Learned estimates of DFT results for possibly hypothetical materials:

ML-DFT (r2SCAN) run on Hf3Ti2Au (P4/mmm) finished: plasma frequency = 2.80 eV
ML-r2SCAN+rVV10 with HSE06 band edges run on W(110)/rock salt-type KCl(110) finished: electron barrier = 2.09 eV